Machine-learning estimates, not calculations

Task: estimate the ML-predicted HSE06 result for interstitial N atoms in charge state -1 in HfO2 in Pca21 (polar orthorhombic).
Answer: hopping barrier for long-range diffusion 0.98 eV

Task: estimate the surrogate r2SCAN result for interstitial Be atoms in charge state 0 in SiC in F-43m (3C).
Answer: diffusion barrier 2.12 eV